Machine-learning estimates, not calculations

{"formula": "Ir2P(110)/PtP2(100) interface", "xc": "estimated r2SCAN+rVV10", "remark": "this method failed a lab check: work of separation", "work of separation W_sep [J m⁻²]": 3.14}
{"formula": "P4mm BaTiO3(100) on P4/nmm LaCuOS(102)", "xc": "estimated r2SCAN+rVV10", "work of separation W_sep [J m⁻²]": 1.51}
{"formula": "Pm-3m TiIr3(100) on Imm2 Cu2GeTe3(010)", "xc": "estimated r2SCAN+rVV10", "work of separation W_sep [J m⁻²]": 2.78}
{"formula": "FeNi3(110)/ZnSe(110) interface", "xc": "estimated r2SCAN+rVV10", "remark": "this method failed a lab check: work of separation", "work of separation W_sep [J m⁻²]": 1.61}